Compound & Space group & Method & Result \\
\hline
Al2ZrN & P63/mmc & ML-r²SCAN & plasma energy in r2SCAN 4.52 eV \\
Ta4C2PS & P-6m2 & ML-r²SCAN & plasma frequency 5.05 eV \\